Provenance: each value below was estimated by a machine-learned model emulating the named method, and none was calculated or measured. Some random noise has been added.

The ML-estimated HSE06 pairing energy (isolated neutral defects minus neutral pair, positive if bound) for Pt at an interstitial site and Bi occupying one Zr site on neighbouring sites in monoclinic ZrO2 is 1.6 eV.
For Zn at an interstitial site trapped at a vacant O site in SrTiO3, we find the ML-estimated HSE06 neutral-pair binding energy to be about 2.1 eV.
We report the ML-estimated HSE06 binding energy (energy released when two neutral defects form a neutral pair) for a vacancy left by a missing Se atom paired with one Bi atom in place of a host Se atom at nearest-neighbour distance in monolayer WSe2 as 0.8 eV.
Within the ML-estimated HSE06 approximation, the complex binding energy (sum of the two neutral formation energies minus that of the neutral pair) for Ba on the Ga sublattice next to interstitial S in GaSb takes the value 1.6 eV.
With the ML-estimated HSE06 functional, the pair binding strength (energy by which the neutral pair lies below its separate neutral constituents) for the nearest-neighbour configuration of Nb at an interstitial site and N at a site normally held by O in Y2O3 works out to 4.7 eV.
ML-estimated HSE06 puts the pair stabilization energy (energy saved by combining two neutral defects into a neutral complex) for the S monovacancy with substitutional Cr on the W site as its nearest neighbour in bulk 2H-WS2 at about 0.8 eV.
